Estimated by a model fitted to DFT

D03 Fe3Si(110)/AlB2-type YSi2(11-20); estimated r2SCAN+rVV10; work of separation: 2.6 J/m²
monoclinic TiO(001)/hexagonal ZnO(11-20); estimated r2SCAN+rVV10 (remark: this method failed a lab check: work of separation); work of separation: 2.4 J/m²
cubic Fe4N(100)/zinc-blende ZnTe(100); estimated r2SCAN+rVV10 (remark: this method failed a lab check: work of separation); work of separation: 2 J/m²
paraelectric BaAl2O4(0001)/orthorhombic GdAlO3(110); estimated r2SCAN+rVV10; work of separation: 2.4 J/m²
rhombohedral Bi(01-15)/fluorite-type PtIn2(111); estimated r2SCAN+rVV10; work of separation: 1 J/m²
F-43m TiNiSn(110) on P4/nmm LaCuOS(001); estimated r2SCAN+rVV10; work of separation: 2.4 J/m²
Fm-3m Co2MnAl(110) on I4/mcm Hf2Si(101); estimated r2SCAN+rVV10; work of separation: 3.7 J/m²
cubic TlBr(110)/orthorhombic ScAlN2(110) [wurtzite (10-10)]; estimated r2SCAN+rVV10; work of separation: 1.1 J/m²
antifluorite Ir2P(110)/fcc Cu(111); estimated r2SCAN+rVV10; work of separation: 3.2 J/m²
Fd-3m YRh2(111) on P63/mmc ZrNi3(0001); estimated r2SCAN+rVV10; work of separation: 3.9 J/m²
rhombohedral RbNdS2(0001)/cubic BeSe(110); estimated r2SCAN+rVV10; work of separation: 0.2 J/m²
orthorhombic PbCl2(100)/cubic AgBr(100); estimated r2SCAN+rVV10; work of separation: 0.3 J/m²
cubic TiRu(111)/tetragonal CuAl2(101); estimated r2SCAN+rVV10; work of separation: 4.5 J/m²
Cmcm Hf3AlN(001) on P42/mnm MoO2(100); estimated r2SCAN+rVV10; work of separation: 3.1 J/m²
cubic TmMg(100)/cubic Si(110); estimated r2SCAN+rVV10 (remark: this method failed a lab check: work of separation); work of separation: 3.2 J/m²
Fm-3m AgBr(110) on Pnma LaScO3(100); estimated r2SCAN+rVV10; work of separation: 1.1 J/m²